1. K2ZrSn [P21/m, No. 11]: ML-hybrid DFT (HSE06) estimated band gap Eg 0.15 eV
2. Ca3Mg2Ti5Cl30 [P21, No. 4]: ML-DD-r2SCANH with spin-orbit coupling estimated band gap Eg 4.87 eV
3. Ca8Zr8Se21S3 [Fmm2, No. 42]: ML-hybrid DFT (HSE06) estimated band gap Eg 1.38 eV
4. BaZnSb [C2/m, No. 12]: ML-hybrid DFT (HSE06) estimated band gap Eg 0.39 eV
5. ScNiSb [P63/mmc, No. 194]: ML-HSE06 with spin-orbit coupling estimated band gap Eg 0.00 eV
6. Sr2NbO4Cl [C2/c, No. 15]: ML-hybrid DFT (HSE06) estimated band gap Eg 5.77 eV
7. LaHf3CN3 [Pm-3m]: ML-hybrid DFT (HSE06) estimated band gap Eg 0.00 eV
8. Al2C3N6 [R-3c, No. 167]: ML-hybrid DFT (HSE06) estimated band gap Eg 4.09 eV
9. Mg4Mn2O7 [Cmce]: ML-hybrid DFT (HSE06) estimated band gap Eg 3.72 eV
10. WTe3S12 [R-3, No. 148]: ML-hybrid DFT (HSE06) estimated band gap Eg 0.83 eV
11. MgBe7Sn8B8As8 [C2/m, No. 12]: ML-DD-RSH-CAM with spin-orbit coupling estimated band gap Eg 0.51 eV
12. Al2Nb6O11 [P-3m1, No. 164]: ML-hybrid DFT (HSE06) estimated band gap Eg 1.39 eV
13. TlNiS4 [P2/c, No. 13]: ML-hybrid DFT (HSE06) estimated band gap Eg 0.28 eV
14. Ga4AlAs5 [R3m, No. 160]: ML-hybrid DFT (HSE06) estimated band gap Eg 1.51 eV
15. Mg5Ca3O8 [P4/mmm, No. 123]: ML-hybrid DFT (HSE06) estimated band gap Eg 5.36 eV
16. CrIr3Se4 [P-3]: ML-hybrid DFT (HSE06) estimated band gap Eg 0.00 eV